Q: What does ML-DFT (r2SCAN) give for a (0001)-oriented trigonal Hg3Ta6O11 surface (space group P-3m1, No. 164)?
A: The work function is 4.74 eV.